Formula  Symmetry  Method  Remark  Result
CrO2F2 bilayer  -  ML-r2SCAN+rVV10  this method failed a lab check  work of adhesion 0.248 J m⁻²
Ag4Li2La3  P4nc  ML-DFT-r2SCAN  -  estimated band gap Eg 0.00 eV
rock-salt CdO(100)/rhombohedral NaInSe2(01-12)  -  ML-r2SCAN+rVV10 with HSE06 band edges  -  valence band lineup (film measured from the substrate) 0.50 eV
Ni3As2Au6Se4  P4/m  ML-DFT-r2SCAN  -  formation energy per atom -0.10 eV atom⁻¹